Machine-learning estimates for real and hypothetical materials (not calculations)

At the ML-HSE06 level, Sc5Mn2N4O7 [P1] shows a mh* of 4 mₑ.